compound & space group & case & method & energy to exchange two nearby atoms [eV] \\
\hline
CuLi$_3$B$_3$O$_7$ & P$\bar{1}$, #2 & B–Cu exchange defect, charge: 0 & ML-r2SCAN meta-GGA & 2.82 \\
VTiAt$_6$ & P$\bar{3}$1m, #162 & V–At exchange defect, charge: 0 & ML-r2SCAN meta-GGA & 4.23 \\
In$_2$CuBa$_6$N & C2/m, #12 & Cu–In exchange defect, charge: 0 & ML-r2SCAN meta-GGA & 0.49 \\
Bi$_2$Pd & I4/mcm, #140 & Pd–Bi exchange defect, charge: 0 & ML-r2SCAN meta-GGA & 2.05 \\